Machine-learning estimates, not calculations

ML-estimated r2SCAN+rVV10 gives Fm-3m PbSe(110) on R-3 Ba2BiSbO6(10-14) a work of separation of 0.6 J m-2.
ML-estimated r2SCAN+rVV10 predicts that CuZn (110) deposited on GaPO4 (01−12) (remark: this method failed a lab check: a work of adhesion's change between two substrates) has a work of separation of 0.8 J m-2.
ML-estimated r2SCAN+rVV10 gives Zn (0001) (P6_3/mmc) on Ca3AsN (100) (Pnma) (remark: this method failed a lab check: work of separation) a work of separation of 1.3 J m-2.
ML-estimated r2SCAN+rVV10 predicts that Co2MnSi (111) (Fm-3m) on Ti2N (111) (P4_2/mnm) has a work of separation of 4.3 J m-2.
ML-estimated r2SCAN+rVV10 gives BaTiO3 (100) (P4mm) on BaMg2Bi2 (0001) (P-3m1) a work of separation of 1.3 J m-2.
ML-estimated r2SCAN+rVV10 gives Pm-3m TmAu(111) on Pmmn Cu3Sn(100) a work of separation of 2.4 J m-2.
ML-estimated r2SCAN+rVV10 predicts that R-3m CuFeO2(01-12) on R-3m CuRhO2(10-11) has a work of separation of 2.2 J m-2.
ML-estimated r2SCAN+rVV10 gives NaRhO2 (0001) (R-3m) on Ge2ON2 (110) (Cmc2_1) a work of separation of 1.4 J m-2.
ML-estimated r2SCAN+rVV10 gives Pm-3m Ba3SnO(110) on P6/mmm MgB2(10-11) a work of separation of 0.9 J m-2.
ML-estimated r2SCAN+rVV10 predicts that BN (100) (F-43m) on CuBS2 (101) (I-42d) has a work of separation of 1.6 J m-2.
ML-estimated r2SCAN+rVV10 predicts that Al (110) (Fm-3m) on Ge4As2Te7 (0001) (R-3m) (remark: this method failed a lab check: work of separation) has a work of separation of 0.6 J m-2.
ML-estimated r2SCAN+rVV10 gives Pmmn Cu3Al(100) on Cmcm TaB(001) a work of separation of 3.8 J m-2.
ML-estimated r2SCAN+rVV10 predicts that Ba (110) deposited on La2O3 (0001) (remark: this method failed a lab check: a work of adhesion's change between two substrates) has a work of separation of 0.8 J m-2.
ML-estimated r2SCAN+rVV10 predicts that Ti3Al (10-10) (P6_3/mmc) on SnTe (100) (Fm-3m) (remark: this method failed a lab check: work of separation) has a work of separation of 2.4 J m-2.
ML-estimated r2SCAN+rVV10 predicts that Ir (111) (Fm-3m) on CaTiO3 (010) (Pnma) (remark: this method failed a lab check: work of separation) has a work of separation of 1.5 J m-2.
ML-estimated r2SCAN+rVV10 predicts that Fd-3m PrPt2(100) on Fm-3m KI(100) (remark: this method failed a lab check: work of separation) has a work of separation of 0.6 J m-2.
ML-estimated r2SCAN+rVV10 predicts that SrTl (100) (Pm-3m) on CoCr2O4 (100) (Fd-3m) (remark: this method failed a lab check: work of separation) has a work of separation of 3.1 J m-2.
ML-estimated r2SCAN+rVV10 predicts that Co2MnGa (100) (Fm-3m) on YAg (100) (Pm-3m) has a work of separation of 3.8 J m-2.
ML-estimated r2SCAN+rVV10 gives Fm-3m Pt(110) on P63mc MoN(11-20) a work of separation of 4.3 J m-2.
ML-estimated r2SCAN+rVV10 gives NbRu (111) (P4/mmm) on Ta5B6 (010) (Cmmm) a work of separation of 5.9 J m-2.
ML-estimated r2SCAN+rVV10 gives Be (0001) deposited on Si2N2O (110) (remark: this method failed its lab check) a work of separation of 1.6 J m-2.
ML-estimated r2SCAN+rVV10 predicts that Ir (111) (Fm-3m) on ZnPdF6 (01-12) (R-3) (remark: this method failed a lab check: work of separation) has a work of separation of 1.3 J m-2.
ML-estimated r2SCAN+rVV10 gives Cd (10-10) (P6_3/mmc) on Ba3As2O8 (0001) (R-3m) (remark: this method failed a lab check: work of separation) a work of separation of 0.4 J m-2.
ML-estimated r2SCAN+rVV10 predicts that AcOCl (001) (P4/nmm) on SrTiO3 (100) (Pm-3m) has a work of separation of 0.6 J m-2.